Properties predicted by machine learning for materials that may not exist (not simulated directly)

Task: estimate the ML-r²SCAN result for rhombohedral AuPtRh2Sc4 [R-3m].
Answer: Poisson ratio 0.367

Task: estimate the ML-r²SCAN result for Mg2RhP3 [R-3m].
Answer: volume 16.9 Å³/atom

Q: What does ML-r2SCAN shifted to the HSE06 gap give for YMg2S4 [P-1]?
A: The onset of direct absorption at 1 per μm is 3.30 eV.

Task: estimate the ML-r²SCAN result for orthorhombic In5PdMg2 [Cmcm].
Answer: resistivity times mean free path along best axis 12.6 ×10⁻¹⁶ Ω m²